Surrogate-model predictions

When Y at a Zr site next to a Cr_i interstitial in monoclinic ZrO2 is calculated with estimated HSE06, the binding energy (positive if they attract) (between neutral defects) is 3.87 eV.
When a K_i interstitial beside palladium in place of one silicon atom in diamond cubic Si in Fd-3m is calculated with ML-HSE06, the binding energy of the pair in charge state +1 is 0.29 eV.
When B on Si's site next to Re on Si's site in α-quartz SiO2 is calculated with ML-HSE06 (remark: shallow levels aren't counted), the -1/-2 level relative to the VBM is 7.23 eV.
When a complex of a W atom occupying a Hf site and an extra, interstitial H atom in polar orthorhombic HfO2 in Pca21 is calculated with ML-predicted HSE06, the Fermi-level-dependent binding energy at the host's own trapped hole's level is -0.07 eV.
When a nearest-neighbor pair of Mn at an Al site and B at an Al site in wurtzite AlN is calculated with ML-HSE06 (remark: shallow levels aren't counted), the 0/-1 level, VBM-referenced is 2.35 eV.
When the Si_C-Zn_Si pair in 4H-SiC is calculated with ML-HSE06, the binding energy for E_F pinned at the valence band's top is 2.62 eV.
When aluminum on the silicon site paired with tellurium on the nitrogen site in orthorhombic Si2N2O is calculated with ML-HSE06, the binding energy (positive if they attract) (Fermi level at mid-gap) is 1.16 eV.
When F on O's site next to K on Zr's site in zircon, ZrSiO4 is calculated with surrogate HSE06, the binding energy with the Fermi level at mid-gap is 1.77 eV.
When an extra, interstitial carbon atom beside a Cu_Al substitution in alpha-Al2O3 in R-3c is calculated with ML-estimated HSE06, the binding energy of the complex formed via Cu_Al(-2) + C_i(0) → Cu_Al–C_i(-2) is 1.01 eV.
We ran surrogate r2SCAN on Hf atom at an interstitial site carrying total charge 0 in Si3N4 (β-phase) and found that its migration enthalpy is 0.68 eV.
When a single I atom replacing Se paired with one Y atom in place of a host Zn atom at nearest-neighbour distance in zinc-blende ZnSe is calculated with ML-estimated HSE06, the binding energy for E_F pinned at the valence band's top is -0.39 eV.
We ran surrogate r2SCAN on the Sr_Al–V_Al complex with charge -4 in AlAs in F-43m (zinc-blende) and found that its diffusion barrier is 2.29 eV.
When the C_S-F_S pair in zinc-blende ZnS in F-43m is calculated with ML-predicted HSE06, the charge-conserving binding energy for C_S(-2) + F_S(+1) → C_S–F_S(-1) is 1.23 eV.
When a Li_Ga substitution paired with a Ni_i interstitial in wurtzite GaN is calculated with surrogate HSE06, the binding energy (positive if they attract) (Li_Ga(-2) + Ni_i(+1) → Li_Ga–Ni_i(-1)) is 2.3 eV.
When a vacancy left by a missing As atom immediately neighbouring a single F atom replacing As in CuAu-I ordered InGaAs2 in P-4m2 (an ordered alloy) is calculated with ML-HSE06 (remark: shallow levels aren't counted), the transition level above valence band (+3/+2) is 0.17 eV.
When Si on O's site next to interstitial vanadium (V, which isn't a vacancy) in beta-Ga2O3 in C2/m is calculated with surrogate DFT-HSE06 (remark: shallow levels aren't counted), the charge-state transition level (3+/2+) referenced to the VBM is 2.04 eV.
When Te substituting for C beside a P atom occupying a C site in diamond (C) is calculated with ML-predicted HSE06, the association energy for P_C(+1) + Te_C(+2) → P_C–Te_C(+3) is -3.57 eV.
We ran estimated HSE06 on the nearest-neighbour configuration of Ca occupying one B site and W on the B sublattice in bulk hexagonal BN (remark: shallow levels aren't counted) and found that its position of the +1/0 level above the VBM is 2.55 eV.
When Na on the In site next to a S atom occupying an O site in bixbyite In2O3 in Ia-3 is calculated with estimated HSE06, the energy released by the reaction Na_In(0) + S_O(+4) → Na_In–S_O(+4) is 5.18 eV.
When the first-neighbour pair formed by a single O vacancy and Sc on the Ti sublattice in anatase TiO2 is calculated with ML-estimated HSE06 (remark: shallow levels aren't counted), the transition level below conduction band (+2/+1) is 2.99 eV.
When an O interstitial beside substitutional Zr on the Si sublattice in zircon-type HfSiO4 is calculated with estimated HSE06, the complex binding energy, Zr_Si(0) + O_i(+2) → Zr_Si–O_i(+2) is 0.9 eV.
We ran ML-estimated HSE06 on a single B atom replacing In paired with an empty Ga lattice site at nearest-neighbour distance in crystalline InGaZnO4, with Ga and Zn ordered in rows and found that its binding energy (positive if they attract) (between neutral defects) is 0.5 eV.
When the -2 state of the Si_Ge–V_Ge complex in Ge in Fd-3m (diamond-cubic) is calculated with ML-predicted r2SCAN, the migration barrier is 1.13 eV.
We ran ML-predicted HSE06 on a N_O substitution beside copper on the zirconium site in HfZrO4 in Pc (an ordered alloy) and found that its binding energy (positive if they attract) (Fermi level at the host's own trapped hole's level) is 2.28 eV.
When the Al_Ga-O_i pair in zinc-blende GaP in F-43m is calculated with ML-HSE06, the binding energy with the Fermi level at the valence band's top is 0.31 eV.
We ran ML-estimated hybrid DFT (HSE06) on Ga at the Zn position next to interstitial vanadium in zinc(II) oxide and found that its binding energy of the complex (positive = bound) for Ga_Zn[+] + vanadium_i[+] -> (Ga_Zn–vanadium_i)[2+] is -0.59 eV.
We ran ML-predicted r2SCAN on C atom at an interstitial site [-2] in quartz-type GeO2 and found that its hopping barrier for long-range diffusion is 1.75 eV.
When Na on Sn's site next to interstitial C in α-SnO in P4/nmm is calculated with ML-predicted HSE06, the equilibrium binding energy at mid-gap is 1.06 eV.
When the nearest-neighbour configuration of Zr occupying one Zn site and the F_i defect in sphalerite ZnTe is calculated with ML-estimated HSE06, the binding energy of the neutral pair is 1.67 eV.
We ran surrogate HSE06 on the Zn-on-Be substitution next to substitutional F on the O site in wurtzite BeO and found that its binding energy for all-neutral constituents is 1.44 eV.
We ran ML-estimated HSE06 on Sn at a site normally held by Ga next to the Be_Ga substitutional defect in cubic GaSb and found that its neutral complex dissociation energy is 1 eV.
We ran estimated r2SCAN on the -1 state of interstitial Br atoms in Y3Al5O12 in Ia-3d (garnet) and found that its kinetic barrier to long-range diffusion is 1.06 eV.